| Formula | Symmetry | Method | Hydrostatic pressure coefficient of the energy gap [meV/GPa] |
|---|---|---|---|
| orthorhombic TiSnO$_{4}$ | Pmn2$_{1}$ | ML-r²SCAN | 11 |